Surrogate-model predictions

With surrogate hybrid DFT (HSE06), we obtain for Li on Si's site next to interstitial Na in alpha-quartz SiO2 (space group P3221) (remark: shallow levels aren't counted) a transition level above valence band (-1/-2) of 3.76 eV. Calculations on F<sub>i</sub> migration in cubic ZnS (space group F-43m) (zinc-blende, 1+ charge state) with ML-estimated hybrid DFT (HSE06) yield a migration barrier of 1.8 eV. With ML-estimated hybrid DFT (HSE06), we obtain for N on Al's site next to interstitial Mn in wurtzite AlN (space group P63mc) a binding energy (positive if they attract) (N_Al(-2) + Mn_i(0) → N_Al–Mn_i(-2)) of 4.07 eV. With ML-predicted hybrid DFT (HSE06), we obtain for an yttrium dopant on a silicon site neighboring a carbon dopant on a hafnium site in zircon-type HfSiO<sub>4</sub> a binding energy (positive if they attract) (C_Hf(0) + Y_Si(0) → C_Hf–Y_Si(0)) of 2.04 eV. Calculations on F on S's site next to Ga on W's site in 2H-WS2 (space group P63/mmc) with ML-hybrid DFT (HSE06) yield a binding energy (positive if they attract) (F_S(+1) + Ga_W(-1) → F_S–Ga_W(0)) of 1.31 eV. With estimated hybrid DFT (HSE06), we obtain for a vacant oxygen site neighboring a copper dopant on an aluminum site in sapphire (Al<sub>2</sub>O<sub>3</sub>) a binding energy (positive if they attract) (Cu_Al(-2) + v_O(+1) → Cu_Al–v_O(-1)) of 2.24 eV. With surrogate hybrid DFT (HSE06), we obtain for Na on Ga's site next to Sn on Ga's site in wurtzite GaN (space group P63mc) a binding energy (positive if they attract) (Na_Ga(0) + Sn_Ga(+1) → Na_Ga–Sn_Ga(+1)) of 0.26 eV. With ML-predicted hybrid DFT (HSE06), we obtain for Sr on Si's site next to interstitial Si in diamond cubic Si (space group Fd-3m) (remark: shallow levels aren't counted) a transition level below conduction band (+2/+1) of 0.65 eV. With estimated hybrid DFT (HSE06), we obtain for Mg on B's site next to interstitial Co in h-BN (space group P63/mmc) a binding energy (positive if they attract) (Fermi level at the valence band's top) of 0.86 eV. Calculations on a tantalum dopant on a gallium site neighboring a bromine dopant on an arsenic site in cubic GaAs with ML-estimated hybrid DFT (HSE06) yield a binding energy (positive if they attract) (Br_As(+2) + Ta_Ga(+1) → Br_As–Ta_Ga(+3)) of -0.42 eV. With ML-hybrid DFT (HSE06), we obtain for the potassium interstitial neighboring the hydrogen interstitial in cubic GaP (remark: shallow levels aren't counted) a transition level above valence band (+2/0) of 0.8 eV. Calculations on the manganese interstitial neighboring a sulfur dopant on an oxygen site in rutile TiO<sub>2</sub> (space group P4<sub>2</sub>/mnm) with ML-predicted hybrid DFT (HSE06) (remark: shallow levels aren't counted) yield a transition level above valence band (+8/+7) of 0.68 eV. Calculations on the nickel interstitial neighboring the nickel interstitial in polar orthorhombic HfO<sub>2</sub> (space group Pca2<sub>1</sub>) with ML-estimated hybrid DFT (HSE06) (remark: shallow levels aren't counted) yield a transition level above valence band (+1/0) of 3.18 eV. Calculations on a phosphorus dopant on a zinc site neighboring a gallium dopant on a zinc site in wurtzite ZnO with ML-estimated hybrid DFT (HSE06) yield a binding energy (positive if they attract) (Fermi level at the valence band's top) of -1.29 eV. Calculations on a vacant aluminum site neighboring a strontium dopant on an aluminum site in B3 AlAs with ML-hybrid DFT (HSE06) yield a binding energy (positive if they attract) (between neutral defects) of 1.33 eV. Calculations on B on Cd's site next to a vacancy of Te in zinc-blende CdTe (space group F-43m) with ML-hybrid DFT (HSE06) yield a binding energy (positive if they attract) (Fermi level at the conduction band's bottom) of 0.05 eV. With estimated hybrid DFT (HSE06), we obtain for a sodium dopant on a gallium site neighboring an arsenic dopant on a gallium site in GaSb-I a binding energy (positive if they attract) (between neutral defects) of 1.56 eV. Calculations on Cd on Y's site next to Si on Y's site in cubic Y2O3 (space group Ia-3) with surrogate hybrid DFT (HSE06) (remark: shallow levels aren't counted) yield a transition level below conduction band (+1/0) of 4.5 eV. With ML-estimated hybrid DFT (HSE06), we obtain for a silicon dopant on an indium site neighboring a beryllium dopant on an indium site in monoclinic InGaZnO<sub>4</sub> (space group P2/m) (modeled as an ordered alloy) (remark: shallow levels aren't counted) a transition level above valence band (+1/0) of 0.68 eV. With ML-predicted hybrid DFT (HSE06), we obtain for an yttrium dopant on a molybdenum site neighboring a fluorine dopant on a sulfur site in 2H-MoS<sub>2</sub> (space group P6<sub>3</sub>/mmc) (remark: shallow levels aren't counted) a transition level above valence band (0/-1) of 0.4 eV. With ML-estimated hybrid DFT (HSE06), we obtain for a strontium dopant on a germanium site neighboring an arsenic dopant on a germanium site in tetragonal GeO<sub>2</sub> a binding energy (positive if they attract) (As_Ge(+1) + Sr_Ge(+1) → As_Ge–Sr_Ge(+2)) of 0.25 eV. With ML-estimated hybrid DFT (HSE06), we obtain for a magnesium dopant on an aluminum site neighboring a boron dopant on an aluminum site in rhombohedral LaAlO<sub>3</sub> a binding energy (positive if they attract) (B_Al(+2) + Mg_Al(0) → B_Al–Mg_Al(+2)) of 0.65 eV. With estimated DFT (r2SCAN), we obtain for Sb<sub>i</sub> migration in hexagonal Si<sub>3</sub>N<sub>4</sub> (space group P6<sub>3</sub>/m) (β-phase, 1- charge state) a migration barrier of 0.3 eV. Calculations on N<sub>i</sub> migration in orthorhombic YF<sub>3</sub> (space group Pnma) (orthorhombic, 3+ charge state) with ML-DFT (r2SCAN) yield a migration barrier of 1 eV. With ML-hybrid DFT (HSE06), we obtain for the nitrogen interstitial neighboring a substitutional magnesium atom in cubic diamond (C) a binding energy (positive if they attract) (Mg_C(0) + N_i(0) → Mg_C–N_i(0)) of 4.26 eV. With surrogate hybrid DFT (HSE06), we obtain for the sodium interstitial neighboring a magnesium dopant on an indium site in bixbyite In<sub>2</sub>O<sub>3</sub> a binding energy (positive if they attract) (Mg_In(0) + Na_i(+1) → Mg_In–Na_i(+1)) of 0.26 eV. With estimated DFT (r2SCAN), we obtain for Ga<sub>i</sub> migration in tetragonal ZrO<sub>2</sub> (space group P4<sub>2</sub>/nmc) (tetragonal, 1- charge state) a migration barrier of 1.2 eV. With ML-hybrid DFT (HSE06), we obtain for a lanthanum dopant on a gallium site neighboring an iron dopant on a gallium site in beta-Ga<sub>2</sub>O<sub>3</sub> (space group C2/m) a binding energy (positive if they attract) (Fe_Ga(0) + La_Ga(0) → Fe_Ga–La_Ga(0)) of 0.1 eV. With estimated DFT (r2SCAN), we obtain for P migration by the vacancy mechanism in Ni (space group Fm-3m) (fcc, on Ni's site, paired with a vacancy of Ni) a migration barrier of 1.25 eV. Calculations on Ge on Si's site next to interstitial K in 3C-SiC (space group F-43m) with surrogate hybrid DFT (HSE06) yield a binding energy (positive if they attract) (between neutral defects) of 0.06 eV. With surrogate hybrid DFT (HSE06), we obtain for a vacant selenium site neighboring a silicon dopant on a tungsten site in 2H-WSe<sub>2</sub> (remark: shallow levels aren't counted) a transition level above valence band (0/-1) of 0.28 eV. With ML-predicted hybrid DFT (HSE06), we obtain for a titanium dopant on a tin site neighboring a silicon dopant on a tin site in rutile SnO<sub>2</sub> (space group P4<sub>2</sub>/mnm) a binding energy (positive if they attract) (Si_Sn(0) + Ti_Sn(0) → Si_Sn–Ti_Sn(0)) of 0.13 eV.